Estimates for ideal, clean interfaces

## Pnnm PtGe2(010) on Fm-3m TaC(100)
surrogate r²SCAN+rVV10 results
W_sep: 1.4 J m⁻²

## orthorhombic IrGe(001) deposited on rhombohedral B6O(01-12)
surrogate r²SCAN+rVV10 results
remark: this method failed a lab check: work of separation
W_sep: 3 J m⁻²

## orthorhombic Ru2Si(001) deposited on tetragonal CuAlS2(101)
surrogate r²SCAN+rVV10 results
remark: this method failed a lab check: work of separation
W_sep: 1.8 J m⁻²

## tetragonal BaAu2O4(101) deposited on monoclinic Y2Si2O7(110)
surrogate r²SCAN+rVV10 results
W_sep: 1 J m⁻²

## interface between Cu(001) and B-ended YB2(0001) (aluminium diboride type)
surrogate r²SCAN+rVV10 results
remark: this method has passed no lab check, and failed one on pairs that react
W_sep: 4.5 J m⁻²

## Im-3m V(100) on I4/mcm Co2B(101)
surrogate r²SCAN+rVV10 results
W_sep: 4.9 J m⁻²

## Ni(001) on SrVO3(110) (cubic perovskite structure)
surrogate r²SCAN+rVV10 results
remark: this method has passed no lab check, and failed one on pairs that react
W_sep: 1.8 J m⁻²

## cubic CeO2(110) deposited on tetragonal PbTiO3(100)
surrogate r²SCAN+rVV10 results
W_sep: 1.9 J m⁻²

## cubic Pd(111) deposited on cubic SrTl(110)
surrogate r²SCAN+rVV10 results
W_sep: 2.9 J m⁻²

## cubic V(100) deposited on hexagonal Os(10-10)
surrogate r²SCAN+rVV10 results
W_sep: 5.9 J m⁻²

## P63/mmc LaSeF(10-10) on P63mc BeO(10-10)
surrogate r²SCAN+rVV10 results
W_sep: 1.1 J m⁻²

## Pm-3n Mo3Ga(100) on Pbcn Mo2C(111)
surrogate r²SCAN+rVV10 results
W_sep: 4.9 J m⁻²

## cubic LiI(110) deposited on rhombohedral GeTe(11-20)
surrogate r²SCAN+rVV10 results
W_sep: 0.5 J m⁻²

## cubic TiC(100) deposited on hexagonal GaS(0001)
surrogate r²SCAN+rVV10 results
remark: this method failed a lab check: work of separation
W_sep: 0.5 J m⁻²

## cubic Rb2S(111) deposited on hexagonal WS2(0001)
surrogate r²SCAN+rVV10 results
W_sep: 0.3 J m⁻²

## cubic HfC(100) deposited on tetragonal InBi(001)
surrogate r²SCAN+rVV10 results
W_sep: 0.7 J m⁻²

## P4/mmm TiAl(001) on Pnnm OsP2(101)
surrogate r²SCAN+rVV10 results
remark: this method failed a lab check: work of separation
W_sep: 4.8 J m⁻²

## Pnma YScO3(001) on P-4m2 Si3Ge(112) [diamond structure (110)]
surrogate r²SCAN+rVV10 results
W_sep: 1.8 J m⁻²

## cubic LaZn(110) deposited on orthorhombic Hf3AlN(010)
surrogate r²SCAN+rVV10 results
W_sep: 2.8 J m⁻²

## hexagonal TaGe2(10-10) deposited on tetragonal TiAlN2(001) [rock salt (100)]
surrogate r²SCAN+rVV10 results
W_sep: 2.3 J m⁻²

## cubic VRh3(100) deposited on cubic Ca2Ta2O7(100)
surrogate r²SCAN+rVV10 results
remark: this method failed a lab check: work of separation
W_sep: 1.5 J m⁻²

## TiSi2(001) (Fddd) deposited on trigonal MgCl2(0001)
surrogate r²SCAN+rVV10 results
remark: this method failed a lab check: work of separation
W_sep: 0.3 J m⁻²

## cubic Cs2SnCl6(110) deposited on hexagonal CdS(11-20)
surrogate r²SCAN+rVV10 results
W_sep: 0.2 J m⁻²

## tetragonal Ta2Se(001) deposited on orthorhombic BaI2(100)
surrogate r²SCAN+rVV10 results
remark: this method failed a lab check: work of separation
W_sep: 0.2 J m⁻²